Machine-learning estimates, not calculations

ML-estimated r2SCAN+rVV10 run on Nb2AlC(10-10) [P6_3/mmc] covered by FePt(101) [P4/mmm] finished: work of separation per unit area = 2.46 J m-2
ML-estimated r2SCAN+rVV10 run on P63/mmc PtSn(10-10) on Pm-3m CoGa(110) finished: work of separation per unit area = 2.07 J m-2